These calculated values have been blurred a little, so none is exact

CaF2, Cu_int, q = +1, fluorite-type
functional: approximate r2SCAN
migration enthalpy (in all three dimensions): 1.15 eV

cubic BN, interstitial Cl atoms with charge +1
functional: approximate HSE06
kinetic barrier to long-range diffusion (in all three dimensions): 2.73 eV